Estimates, from a fitted model

For each compound: ML-estimated stiffness coefficient C33 [GPa]; ML-estimated shear modulus μ [GPa]
TlIn0.9Al0.1Se2, 82 14.4
GeAl3, 130 33.5
GdMg5, 71 22.1
Au26C6Cr3, 198 33.2
ScO6, 46.7 14.9
MgAg6O4, 164 21.4
Sb0.99As0.01, 44.7 22.5
AlCoCe, 120 33.7
TiMgCaF8, 109 33.8
BaCS3, 52 11.5
BaSIF7, 29.9 6.5
ZnVO3, 211 34.9
Ir0.6Ni0.4, 451 145
CsReCl8 (space group P4/nmm), 25.0 5.9
In0.99Yb0.01PS4, 38.7 13.1